Estimated by a model fitted to DFT

{"formula": "cubic AlSb(111)B with a hexagonal Zr3Al3C5(0001) overlayer", "xc": "ML-estimated r2SCAN+rVV10", "remark": "this method failed a lab check: work of separation", "work of separation [J/m²]": 1.72}
{"formula": "tetragonal ZrO2(100) with an orthorhombic ZrSi2(010) overlayer", "xc": "ML-estimated r2SCAN+rVV10", "remark": "this method failed a lab check: work of separation", "work of separation [J/m²]": 1.78}
{"formula": "TiAl(101) on HfO2(001) (baddeleyite structure)", "xc": "ML-estimated r2SCAN+rVV10", "remark": "this method failed a lab check: a work of adhesion's change between two substrates", "work of separation [J/m²]": 1.96}
{"formula": "cubic YNi2(100) with a tetragonal NbGa3(001) overlayer", "xc": "ML-estimated r2SCAN+rVV10", "work of separation [J/m²]": 2.98}